Surrogate-model predictions for known or invented materials (not calculations):

Task: estimate the ML-r2SCAN meta-GGA result for amorphous 75.8SiO<sub>2</sub>·13.7Al<sub>2</sub>O<sub>3</sub>·10.6La<sub>2</sub>O<sub>3</sub> (remark: a learned potential made the glass).
Answer: ΔE<sub>f</sub> -3.1 eV/atom

Q: What does ML-HSE06 hybrid DFT give for LuB5O8(OH)2 in C2?
A: The ε<sub>∞</sub> is 3.0.

Q: What does ML-r²SCAN+rVV10 give for V<sub>3</sub>NbO<sub>10</sub> in I4/mmm, no. 139?
A: The m<sub>e</sub>* is 0.7 mₑ.

Q: What does ML-r²SCAN+rVV10 with HSE06 band edges give for fcc Pt(100) on top of α-Ge<sub>3</sub>N<sub>4</sub>(10-10) (remark: this method failed a lab check)?
A: The n-type SBH is 2.2 eV.

Q: What does ML-r²SCAN+U give for CoAl<sub>2</sub>GeO<sub>6</sub> in R3, no. 146?
A: The hole effective mass is 10 mₑ.

Q: What does ML-r2SCAN meta-GGA give for the Ni<sub>3</sub>Sb/AlGaN<sub>2</sub>(10-10) interface?
A: The specific interfacial energy is 1.8 J m-2.

Task: estimate the ML-r²SCAN+rVV10 result for PdRb<sub>4</sub>SbCl<sub>12</sub> in P3m1, no. 156.
Answer: shear modulus 8 GPa

Q: What does ML-r2SCAN meta-GGA give for SnCuLa<sub>3</sub>S<sub>7</sub> in P6<sub>3</sub>, no. 173?
A: The ε<sub>∞</sub> is 6.8.

Task: estimate the ML-GGA-PBEsol result for Ti<sub>2</sub>B<sub>2</sub>PtC(100) in P-4m2, no. 115.
Answer: E<sub>surf</sub> 2.5 J m-2

Task: estimate the ML-r2SCAN meta-GGA result for Y<sub>12</sub>Sb<sub>3</sub>Te<sub>5</sub>P<sub>3</sub>Se<sub>8</sub> in P2/m, no. 10 (remark: without LO-TO splitting).
Answer: maximum zone-center phonon frequency (no LO-TO splitting) 303 cm-1

Q: What does ML-r2SCAN meta-GGA give for ReAgCs<sub>4</sub>O<sub>6</sub> in C2/m, no. 12?
A: The m<sub>e</sub>* is 1.4 mₑ.

Task: estimate the ML-r²SCAN+rVV10 result for C3H7BaNO6 in Pna2_1.
Answer: predicted VBM–CBM gap 5.1 eV